Estimated by a model fitted to DFT

ML-estimated HSE06 gives a Mn interstitial defect paired with Fe incorporated on the Hf sublattice in polar orthorhombic HfO2 (#29) (remark: shallow levels aren't counted) a transition level above valence band (0/-1) of 3.39 eV.